Ag₂HgSnS₄ in I4̄, no. 82 | ML-r²SCAN + SOC | conduction band spin-splitting energy 0.1 meV
RaTiS₃ in R3̄c, no. 167 | ML-r²SCAN + SOC | conduction band spin-splitting energy 0.0 meV
Ac₄O₂S₃Cl₂ in P3̄m1, no. 164 | ML-r²SCAN + SOC | conduction band spin-splitting energy 0.0 meV
NaLiMgF₄ in Imma, no. 74 | ML-r²SCAN + SOC | conduction band spin-splitting energy 0.0 meV
Sr₂CaSe₄ in Fdd2, no. 43 | ML-r²SCAN + SOC | conduction band spin-splitting energy 0.0 meV
NaBa₃NbO₆ in R3̄c, no. 167 | ML-r²SCAN + SOC | conduction band spin-splitting energy 0.0 meV
Ba₁₀H₁₀Cl₂O₃ in P1̄, no. 2 | ML-r²SCAN + SOC | conduction band spin-splitting energy 0.0 meV
CdGa₂O₄ in Fd3̄m, no. 227 | ML-r²SCAN + SOC | conduction band spin-splitting energy 0.0 meV
Ba₃Sr₄O₇ in R3̄m, no. 166 | ML-r²SCAN + SOC | conduction band spin-splitting energy 0.0 meV
La₂Be₆Si₂MoO₁₆ in Cm, no. 8 | ML-r²SCAN + SOC | conduction band spin-splitting energy 0.4 meV
Fr₇K₅O₆ in P4₂/m, no. 84 | ML-r²SCAN + SOC | conduction band spin-splitting energy 0.0 meV
Li2C2O4 in P21/c | ML-r²SCAN + SOC | conduction band spin-splitting energy 0.0 meV
Ba2LiSbO in P21/m | ML-r²SCAN + SOC | conduction band spin-splitting energy 0.0 meV
Sc₄MgS₇ in Cm, no. 8 | ML-r²SCAN + SOC | conduction band spin-splitting energy 0.0 meV
Sm2ScAu3Sb4 in Cc | ML-r²SCAN + SOC | conduction band spin-splitting energy 6.6 meV
C₁₁H₂₀Cl₂GeS₂ in Cc, no. 9 | ML-r²SCAN + SOC | conduction band spin-splitting energy 1.0 meV
Au₂GaBS₄ in I4̄, no. 82 | ML-r²SCAN + SOC | conduction band spin-splitting energy 0.3 meV
CuPCl in R3̄m, no. 166 | ML-r²SCAN + SOC | conduction band spin-splitting energy 0.0 meV
CuPt₂RhO₆ in C2/m, no. 12 | ML-r²SCAN + SOC | conduction band spin-splitting energy 0.0 meV
TlIn2PaCl8 in P2/m | ML-r²SCAN + SOC | conduction band spin-splitting energy 0.0 meV
Na₄Al₃Zr₃O₁₂I in P4̄3n, no. 218 | ML-r²SCAN + SOC | conduction band spin-splitting energy 0.0 meV
BeCa₂Sb₂ in P3̄m1, no. 164 | ML-r²SCAN + SOC | conduction band spin-splitting energy 0.0 meV
K₂GeCl₆ in Fm3̄m, no. 225 | ML-r²SCAN + SOC | conduction band spin-splitting energy 0.0 meV
K₃NaRu₂O₈ in R3̄c, no. 167 | ML-r²SCAN + SOC | conduction band spin-splitting energy 0.0 meV